Values estimated by a neural network for possibly hypothetical materials

| Formula | Symmetry | Case | Theory | Remark | Transition level above valence band (0/-1) [eV] |
|---|---|---|---|---|---|
| As1 In3 K12 Rb2 Se10 | P21/c, No. 14 | I-on-K substitution | ML-HSE06 | further charges may be stable | 1.37 |
| Er1 Na1 S2 | R-3m, No. 166 | Ca-on-Er substitution | ML-HSE06 | further charges may be stable; 4f levels left out | 0.21 |
| Al2 Cu2 Se3 Te1 | C2, No. 5 | N-on-Se substitution | ML-HSE06 | further charges may be stable | 0.09 |
| triclinic CaGe2O5 | - | Li-on-Ca substitution | ML-DD-RSH-CAM | further charges may be stable | 2.23 |
| Ca3ZnSe4 | P-43m | Zn on Se's site | ML-HSE06 | further charges may be stable | 3.10 |
| Np1 Rb3 Se4 | P2/c, No. 13 | Np vacancy | ML-r2SCAN with HSE06 band edges | further charges may be stable | 0.89 |
| As3 Ga5 Se3 | Pmm2, No. 25 | Se-on-Ga antisite | ML-DD-RSH-CAM | further charges may be stable | 0.54 |
| Ca3 Sb4 Y2 | C2221, No. 20 | Ba-on-Sb substitution | ML-r2SCAN+rVV10 with HSE06 band edges | further charges may be stable | 0.29 |
| Cu2 Ge1 S2 Te2 Zn1 | Pmn21, No. 31 | Cr-on-Zn substitution | ML-r2SCAN with HSE06 band edges | further charges may be stable | 0.78 |
| Hf1 Mg2 O4 | C2/m, No. 12 | Ti-on-Hf substitution | ML-r2SCAN with HSE06 band edges | further charges may be stable | 4.32 |
| O6 Os2 Pb1 | P21/c, No. 14 | Os vacancy | ML-HSE06 | further charges may be stable | 0.42 |
| La2 Mg3 N4 | P63/mmc, No. 194 | N-on-Mg antisite | ML-HSE06 | further charges may be stable | 1.31 |